According to ML-r²SCAN, Sb2Mo3P4O24 (space group C2/c) has a mean electron effective mass of 8.9 m_e.
According to ML-r²SCAN, monoclinic Au₂Sc₂Zn₃ (space group C2/m, #12) has a formation energy of -0.56 eV/atom.
At the ML-HSE06+SOC level, GaAs₁₋ₓPₓ (x = 0.875)/AlₓGa₁₋ₓAs (x = 0.375) on a (001) Al₀.₈₁₂₅Ga₀.₁₈₇₅P substrate (remark: this method failed a lab check) shows a hole barrier from the first layer into the second of -0.39 eV.
At the ML-r²SCAN level, the hexagonal AgB₁₈Mo₃RhSc₁₂(101̄0) surface (space group P6/mmm, #191) shows a work function of 3.44 eV.
According to ML-r2SCAN+rVV10, Cu₃Au(111) on Pd₂Si(112̄1) (remark: this method failed a lab check) has a work of separation of 2.84 J/m².
At the ML-r²SCAN level, rhombohedral KO₂Y (space group R3̄m, #166) (at T = 300 K) shows an isotopically pure lattice thermal conductivity of 9.3 W/(m K).
According to ML-HSE, SrGa2GeO6 (space group C2/c) has an estimated band gap of 4.54 eV.
According to ML-r2SCAN+rVV10, tetragonal Rh₂TeY₂ (space group P4/mbm, #127) has a bulk modulus of 107 GPa.